{"compound": "Mg(XeF2)3(AsF6)2", "space_group": "C2/m", "method": "ML-r2SCAN+rVV10 shifted to the HSE06 gap", "constringence": 42.0}